Rough figures, taken from calculations and perturbed at random

* wurtzite BeO, Ta_i, q = +5: approximate HSE06 (remark: r2SCAN's barrier changed by +0.32 eV from the smaller supercell to the larger, so it may not be converged in the cell's size; In r2SCAN another form that isn't compact lies up to 0.2 eV below the one that the barrier counts from) migration enthalpy (within the (0 0 1) plane) 1.8 eV
* InP (F-43m), Ni on interstitial sites carrying total charge +1, zinc-blende, unpaired electrons: 1: approximate r2SCAN hopping barrier for long-range diffusion (in all three dimensions) 0.91 eV
* HfO2, +2 state of Ag_i, monoclinic, unpaired electrons: 1: approximate HSE06 migration enthalpy (within the (1 0 0) plane) 2.59 eV